Output of a DFT surrogate (not calculations).

Task: estimate the ML-DFT-r2SCAN result for a (201) slab of tetragonal TaFePd<sub>6</sub> in P4/mmm, No. 123.
Answer: vacuum work function 4.76 eV

Q: What does ML-DFT-r2SCAN give for a (001) slab of tetragonal BaCoSn in P4/nmm, No. 129?
A: The vacuum work function is 1.86 eV.

Q: What does ML-DFT-r2SCAN give for a (11-2) slab of monoclinic ordered Hf<sub>0.75</sub>Ti<sub>2.25</sub>Sc<sub>2</sub>N<sub>4</sub> in Cm, No. 8?
A: The vacuum work function is 2.73 eV.

Task: estimate the ML-DFT-r2SCAN result for a (112) slab of orthorhombic La<sub>2</sub>ZnGe<sub>2</sub> in Immm, No. 71.
Answer: vacuum work function 3.25 eV

Task: estimate the ML-DFT-r2SCAN result for a (10-10) slab of hexagonal CoPtCd in P6<sub>3</sub>/mmc, No. 194.
Answer: vacuum work function 4.41 eV

Task: estimate the ML-DFT-r2SCAN result for a (101) slab of monoclinic LiV<sub>2</sub>Si<sub>6</sub>Ni<sub>10</sub> in C2/c, No. 15.
Answer: vacuum work function 4.52 eV

Task: estimate the ML-DFT-r2SCAN result for the (011) surface of TmHfN2 in Immm.
Answer: vacuum work function 2.74 eV

Q: What does ML-DFT-r2SCAN give for a (01-18) slab of rhombohedral Au<sub>7</sub>Hg in R-3m, No. 166?
A: The vacuum work function is 4.94 eV.

Task: estimate the ML-DFT-r2SCAN result for the (10-11) surface of Ti8BN4 in R-3m.
Answer: vacuum work function 3.74 eV

Task: estimate the ML-DFT-PBEsol result for a (211) slab of cubic La<sub>3</sub>CdN in Pm-3m, No. 221.
Answer: vacuum work function 2.52 eV

Task: estimate the ML-DFT-r2SCAN result for the (10-1) surface of RaPdSi in P21/c.
Answer: vacuum work function 2.54 eV

Task: estimate the ML-DFT-r2SCAN result for a (01-12) slab of rhombohedral Ru<sub>6</sub>AlGe in R-3m, No. 166.
Answer: vacuum work function 4.70 eV